Surrogate-model predictions for possibly hypothetical materials (not simulated directly).

[ML-r²SCAN] Fe14Cu7Ni2Ge8Ru [Cmc21]: formation energy = -0.04 eV/atom